Machine-learning estimates, not calculations

ML-r²SCAN+rVV10 gives Ga (100) deposited on ε-GaSe (0001) (remark: this method failed a lab check: work of separation) a work of separation of 0.4 J/m². ML-r²SCAN+rVV10 gives P-3m1 PtSe2(0001) on Ccce AuSn4(001) a work of separation of 0.5 J/m².